Estimates, from a fitted model

# ML-estimated characteristic Debye temperature [K]; ML-estimated formation enthalpy [eV/atom]; ML-estimated room-temperature thermal conductivity [W/(m K)]
I4/mmm RbTa2Se2: 180, -0.87, 5.6
Hf2Sm2S7: 290, -2.08, 1.01
CeIn3As: 180, -0.62, 9.5
Ti3Al0.29Ga0.71: 440, -0.31, 6.6
ZrCuAs2: 310, -0.73, 10.1
HfTiAu: 270, -0.42, 25.8
V0.8Nb0.2: 330, -0.07, 15.5
La4CeSe2S6: 270, -2.41, 1.03
NbSnO2: 340, -2.03, 27.4
Er4Fe0.67Si4.8Ga7.2: 340, -0.53, 16.5
Nb7In: 260, -0.05, 12.4
Tl0.7Ir0.3: 160, 0.07, 8.6
Ca3Ru2S7: 290, -1.31, 2.10
I4/mmm CaCu1.767Ni0.093P2: 350, -0.67, 17.8
C2/c Cu8Sn3O8: 250, -0.96, 1.24
Se2In: 180, -0.47, 1.46
Nb0.3Zr0.7: 180, -0.05, 12.7
HfSc2O: 370, -1.65, 15.6
AlCuSb2: 240, -0.18, 30.7
PrAgTe2: 190, -1.11, 0.89
I213 Hg3Te2F2: 120, -0.84, 0.455
LaMnNiZnCoAu5: 210, -0.33, 14.9
Li0.3Ta0.15Nb0.85S2: 320, -1.31, 1.87
Pr0.25Tm0.75RhGa3: 300, -0.74, 13.3
Sr3Al2Se3O12: 400, -2.44, 1.95
P4/nmm YAs2Ni: 310, -0.95, 10.0
Ce0.8Ca0.2B5.46: 700, -0.54, 26.1
Zr3Pt7: 280, -1.02, 13.0
NbAu2B2: 300, -0.24, 26.0
CsPb: 96, -0.34, 0.56
Ima2 NiCuSi: 420, -0.31, 37.0
TiTl6O11: 280, -1.22, 2.20